Learned estimates of DFT results for possibly hypothetical materials

ML-r2SCAN+rVV10 run on rhombohedral BiAuSe2 (R-3m, #166) finished: hole effective mass m_p* = 0.66 m_e
ML-r2SCAN run on cubic NdHO (F-43m, #216) finished: hole effective mass m_p* = 1.86 m_e
ML-r2SCAN+U run on triclinic NaCu(IO3)3 (P-1, #2) finished: hole effective mass m_p* = 14.4 m_e
ML-r2SCAN run on monoclinic PaON (C2/m, #12) finished: hole effective mass m_p* = 1.26 m_e
ML-r2SCAN+rVV10 run on monoclinic Mg4SiS6 (Cc, #9) finished: hole effective mass m_p* = 1.96 m_e
ML-r2SCAN run on Ca3V2O3S4 (P63) finished: hole effective mass m_p* = 3.12 m_e
ML-r2SCAN+rVV10 run on KCaPuCl6 (P-31c) finished: hole effective mass m_p* = 48 m_e
ML-r2SCAN run on Zn2InRuO6 (C2/m) finished: hole effective mass m_p* = 3.15 m_e
ML-r2SCAN+rVV10 run on orthorhombic CsCd2Cl5 (Cmcm, #63) finished: hole effective mass m_p* = 2.15 m_e
ML-r2SCAN+rVV10 run on CsKEu2As2 (P4mm) finished: hole effective mass m_p* = 32 m_e
ML-r2SCAN+rVV10 run on orthorhombic RbKPdSe2 (Imm2, #44) finished: hole effective mass m_p* = 1.34 m_e
ML-r2SCAN+rVV10 run on monoclinic Bi3Se4I (C2/m, #12) finished: hole effective mass m_p* = 0.80 m_e